Machine-learning estimates, not calculations

- cubic In₂O₃, Inᵢ–Cᵢ center: estimated HSE06 hybrid DFT (remark: shallow levels aren't counted) ε(5+/3+) − Ev 1.21 eV
- alpha-Al₂O₃ (R3̄c, rhombohedral), Crᵢ–Be_Al center: ML-predicted HSE06 hybrid DFT (remark: shallow levels aren't counted) ε(+/0) − Ev 4.21 eV
- orthorhombic HfO₂ (Pca2₁, orthorhombic), Cu_Hf–C_O center: ML-predicted HSE06 hybrid DFT complex binding energy for C_O³⁺ + Cu_Hf³⁻ ⇌ (C_O-Cu_Hf)⁰ (energy released on pairing) 3.83 eV
- β-Ga2O3 (C2/m), F on O's site next to interstitial Ni: surrogate HSE06 hybrid DFT complex binding energy for F_O⁺ + Niᵢ²⁺ ⇌ (F_O-Niᵢ)³⁺ (energy released on pairing) -0.88 eV
- tetragonal ZrO₂ (P4₂/nmc, tetragonal), Mn diffusing interstitially, +3 charge state: estimated r2SCAN meta-GGA migration barrier 2.03 eV
- zincite (ZnO), P_O–P_O center: ML-HSE06 hybrid DFT complex binding energy for neutral pair from neutral constituents (energy released on pairing) 1.67 eV
- 4H-SiC, Kᵢ–H_C center: ML-HSE06 hybrid DFT (remark: shallow levels aren't counted) ε(+/0) − Ev 0.73 eV
- zinc-blende GaAs (F4̄3m, cubic), Va_Ga–P_Ga center: estimated HSE06 hybrid DFT (remark: shallow levels aren't counted) ε(+/0) − Ev 0.04 eV
- hexagonal La₂O₃ (P3̄m1, trigonal), Nb_La–Al_La center: surrogate HSE06 hybrid DFT (remark: shallow levels aren't counted) ε(-/2-) − Ev 4.95 eV
- wurtzite AlN, Clᵢ–Sn_Al center: ML-predicted HSE06 hybrid DFT (remark: shallow levels aren't counted) ε(0/2-) − Ev 4.81 eV
- diamond cubic Si (Fd-3m), Pd on Si's site next to Sn on Si's site: estimated HSE06 hybrid DFT (remark: shallow levels aren't counted) ε(0/-) − Ev 0.97 eV
- BeO (P63mc), Ba migration by the vacancy mechanism, wurtzite, on Be's site, paired with a vacancy of Be, charge -2: ML-r2SCAN meta-GGA migration barrier 2.49 eV